Surrogate-model predictions

Crystal & Theory & Remark & Work of separation (WoS) [J m-2] \\
\hline
α-Al(110) on a hexagonal molybdenum ditelluride (0001) substrate & estimated r2SCAN+rVV10 & this method failed a lab check: work of separation & 0.45 \\